Task: estimate the ML-HSE06 result for Sr4Cd2Hf3O10S2 in P21/c.
Answer: estimated band gap 3.7 eV

Task: estimate the ML-r2SCAN+rVV10 result for a (001)-oriented surface of Cu₂₄Ti₃IrMo₄Se₃₂ in Cm, #8.
Answer: surface energy 0.4 J/m2